Neural-network predictions for real and hypothetical materials (not first-principles results).

According to ML-DFT-r2SCAN, Be9 Fe1 Si2 Ti1 in I4/mcm, No. 140 has a formation energy per atom of -0.13 eV per atom.
According to ML-r2SCAN+rVV10, Ni3 Sr2 Ti6 Zn9 in I4̄m2, No. 119 has a formation energy per atom of -0.22 eV per atom.
At the ML-DFT-r2SCAN level, Rh5 V1 Zr4 in P4/mmm, No. 123 shows a formation energy per atom of -0.70 eV per atom.
At the ML-DFT-r2SCAN level, Lu3 O6 Sc1 in Ia3̄, No. 206 shows a formation energy per atom of -3.86 eV per atom.
According to ML-DFT-r2SCAN, Ra3Sc4O9 in R-3m has a formation energy per atom of -3.45 eV per atom.
According to ML-DFT-r2SCAN, Cu1 Fe1 Se6 in P1̄, No. 2 has a formation energy per atom of -0.11 eV per atom.
According to ML-DFT-r2SCAN, Pd1 Rh1 Ta2 in I4/mmm, No. 139 has a formation energy per atom of -0.38 eV per atom.
According to ML-DFT-r2SCAN, C3 Cr2 Mn4 Zn3 in C2/c, No. 15 has a formation energy per atom of -0.05 eV per atom.